Estimates, from a fitted model

Columns: ML-estimated band gap [eV]; ML-estimated enthalpy of formation from the elements [eV per atom]; ML-estimated volume per atom [Å³ per atom]
LaPtS2 1.19 -1.6 21
Ag4 Dy2 O15 Sn2 Te2 2.45 -1.7 13.5
Mo0.2W0.8S2 2.08 -0.9 17.7
Rb0.2Na1.8Hg3Te4 1.19 -0.46 31
F3 La3 O6 W1 3.94 -3.6 14.1
potassium metathiosilicate 3.75 -1.3 27
BaP0.98As0.02S3 4.12 -1.4 26
K2NaAl0.95Mn0.05F6 5.59 -3.4 13.6
K0.97Cs0.03ZnF3 7.56 -2.9 13.4
I6 Rb4 Sr1 5.21 -1.8 47
Ba3 F1 O8 Se3 4.51 -2.2 17.5
Nb0.12Mo1.88SeS3 1.76 -0.9 18.3
K2CuAs2S7 1.73 -0.55 25
Cs2 Cu3 O4 1.71 -1.1 18.4
N3 O11 Tl2 V1 3.07 -0.75 14.4
Bi5 Co6 Cs5 S16 0.95 -0.73 27